A fitted model's guesses for real and hypothetical materials (not simulated directly):

At the ML-r2SCAN+rVV10 level, yttrium(0001)/hafnium nitride (110) (remark: this method failed a lab check) shows a contact angle of 1 deg.
At the ML-r2SCAN+rVV10 level, platinum(111)/sodium tantalate (010) (remark: this method failed a lab check) shows a contact angle of 131 deg.
At the ML-r2SCAN+rVV10 level, nickel(001)/calcium titanate (100) (remark: this method failed a lab check) shows a contact angle of 117 deg.
At the ML-r2SCAN+rVV10 level, CuAu(101)/MoSi-terminated pentamolybdenum trisilicide (110) (remark: this method failed a lab check) shows a contact angle of 0 deg.
At the ML-r2SCAN+rVV10 level, rhenium(0001)/yttrium disilicate (110) (remark: this method failed a lab check) shows a contact angle of 129 deg.
According to ML-r2SCAN+rVV10, molybdenum(110)/dinickel silicide (210) (remark: this method failed a lab check) has a contact angle of 68 deg.
According to ML-r2SCAN+rVV10, aluminum(001)/PtCoO2(11−20) (remark: this method failed a lab check) has a contact angle of 0 deg.
According to ML-r2SCAN+rVV10, strontium(001)/platinum silicide (011) (remark: this method failed a lab check) has a contact angle of 0 deg.
At the ML-r2SCAN+rVV10 level, beryllium(0001)/tantalum monoboride (111) (remark: this method failed a lab check) shows a contact angle of 18 deg.
At the ML-r2SCAN+rVV10 level, cerium(001)/Nb-terminated Nb2AlC(0001) (remark: this method failed a lab check) shows a contact angle of 2 deg.
At the ML-r2SCAN+rVV10 level, nickel monoaluminide (110)/cadmium fluoride (110) (remark: this method failed a lab check) shows a contact angle of 108 deg.
At the ML-r2SCAN+rVV10 level, copper(001)/yttrium disilicate (111) (remark: this method failed a lab check) shows a contact angle of 124 deg.
At the ML-r2SCAN+rVV10 level, platinum(111)/dititanium nitride (110) (remark: this method failed a lab check) shows a contact angle of 3 deg.
According to ML-r2SCAN+rVV10, osmium(0001)/C-terminated Ti3AlC(001) (remark: this method failed a lab check) has a contact angle of 75 deg.
At the ML-r2SCAN+rVV10 level, nickel monoaluminide (110)/B-terminated hafnium diboride (0001) (remark: this method failed a lab check) shows a contact angle of 8 deg.
At the ML-r2SCAN+rVV10 level, Bi(0001) on Pd2Si(11−21) (Fe2P structure) (remark: this method failed a lab check) shows a contact angle of 0 deg.
According to ML-r2SCAN+rVV10, rhodium(001)/yttrium hexaboride (111) (remark: this method failed a lab check) has a contact angle of 75 deg.
At the ML-r2SCAN+rVV10 level, yttrium(0001)/magnesium oxide (001) (remark: this method failed a lab check) shows a contact angle of 104 deg.
According to ML-r2SCAN+rVV10, Pt3Sn(111)/tungsten disilicide (110) (remark: this method failed a lab check) has a contact angle of 5 deg.
According to ML-r2SCAN+rVV10, Cu3Au(111)/vanadium monoboride (111) (remark: this method failed a lab check) has a contact angle of 2 deg.
At the ML-r2SCAN+rVV10 level, tantalum(110)/Ta-terminated tungsten carbide-type tantalum nitride (0001) (remark: this method failed a lab check) shows a contact angle of 11 deg.
According to ML-r2SCAN+rVV10, antimony(0001)/Zr-terminated calcium zirconate (010) (remark: this method failed a lab check) has a contact angle of 64 deg.
At the ML-r2SCAN+rVV10 level, osmium(0001)/tantalum(V) nitride (110) (remark: this method failed a lab check) shows a contact angle of 114 deg.
According to ML-r2SCAN+rVV10, CuZn(110) on TeO2(100) (paratellurite structure) (remark: this method failed a lab check) has a contact angle of 131 deg.
According to ML-r2SCAN+rVV10, RuAl(110) on N-ended TaN(11−21) (ε-TaN structure) (remark: this method failed a lab check) has a contact angle of 77 deg.
According to ML-r2SCAN+rVV10, rhodium(001)/lanthanum oxyorthosilicate (−101) (remark: this method failed a lab check) has a contact angle of 124 deg.
At the ML-r2SCAN+rVV10 level, tantalum(110)/lanthanum gallate (120) (remark: this method failed a lab check) shows a contact angle of 98 deg.
According to ML-r2SCAN+rVV10, Ba(110) on B2O3(01−11) (trigonal boria structure) (remark: this method failed a lab check) has a contact angle of 56 deg.
At the ML-r2SCAN+rVV10 level, magnesium(0001)/zinc gallate (001) (remark: this method failed a lab check) shows a contact angle of 15 deg.
At the ML-r2SCAN+rVV10 level, cobalt aluminide (110)/Ru-terminated ruthenium monosilicide (111) (remark: this method failed a lab check) shows a contact angle of 74 deg.
According to ML-r2SCAN+rVV10, Zn(0001) on Ti-ended Ti2AlN(0001) (211 MAX structure) (remark: this method failed a lab check) has a contact angle of 0 deg.
According to ML-r2SCAN+rVV10, ruthenium aluminide (110)/hafnium germanate (112) (remark: this method failed a lab check) has a contact angle of 102 deg.